Neural-network predictions for materials that may not exist (not calculations).

| Formula | Theory | Remark | Energy of formation from the elements [eV/atom] |
|---|---|---|---|
| glassy Mn–Fe–B (47 at.% Mn, 40 at.% Fe and 13 at.% B) | ML-DFT-r2SCAN | a learned potential made the glass | 0.1 |